Values estimated by a neural network for possibly hypothetical materials

When copper at the titanium position (Cu_Ti) in O17Sn5SrTi4 [P-1, triclinic] (at the allowed chemical potentials that minimize its formation energy) is calculated with ML-r²SCAN with HSE06 band edges (remark: further charges may be stable), the formation energy (EF = Eg/2) is 1.12 eV.
When tin at the bismuth position (Sn_Bi) in Bi2CaO4 [C2/c, monoclinic] (at the allowed chemical potentials that minimize its formation energy) is calculated with ML-r²SCAN with HSE06 band edges (remark: further charges may be stable), the formation energy (EF = Eg/2) is 1.61 eV.
We ran ML-hybrid DFT (HSE06) on Ca2GeBiAs [P21/m] and found that its estimated bandgap energy is 0.15 eV.
When amorphous Si0.5Ta0.5O1.93N0.21 on SiGe is calculated with ML-r²SCAN with hybrid band edges (remark: a learned potential made the glass; this method failed a lab check), the electron injection barrier is 1.31 eV.
When BaCu4Se4 [I4/m, tetragonal] is calculated with ML-DFT (r2SCAN), the intrinsic resistivity at 300 K is 74 μΩ cm.
When a (001)-oriented surface of BaBi2Mg2 [I4/mmm, tetragonal] (from the bulk band edges) is calculated with ML-r²SCAN+rVV10, the ionization potential (IP) is 2.07 eV.
We ran ML-DFT (r2SCAN) on paired Pa-on-Rb and Rb-on-Pa antisites in P3Pa2Rb [P-3m1, trigonal] (charge: 0) and found that its close anti-site pair energy is 2.67 eV.
We ran ML-r²SCAN+U+rVV10 on Na2CuCeCl6 [Fm-3m] and found that its estimated bandgap energy is 1.87 eV.
We ran ML-r²SCAN+D3 on AgInO8W2 [P2/c, monoclinic] and found that its formation energy is -1.97 eV atom⁻¹.
When an amorphous ZrN0.8O0.8/WSe2 monolayer stack is calculated with ML-r²SCAN with hybrid band edges (remark: a learned potential made the glass; this method failed a lab check), the electron injection barrier is 0.59 eV.
When the (131) surface of PtIr2 [Cmcm] is calculated with ML-DFT (r2SCAN), the work function Φ is 5.63 eV.
When YPd4In [Pmn21] is calculated with ML-DFT (r2SCAN), the K0 is 131 GPa.